{"formula": "La3Ti2BiS2", "sg": "I4/mmm", "xc": "ML-r²SCAN+rVV10", "33 component of the elastic stiffness tensor in Voigt notation [GPa]": 133}